ML-RPBE predicts that Nb2RuAl3 (10-10) (P63/mmc) has a DFT-RPBE adsorption energy E_ads of S of -2.62 eV.

ML-r2SCAN predicts that Mg4Rh2GaAl (P-6m2) has a bulk modulus B of 88 GPa.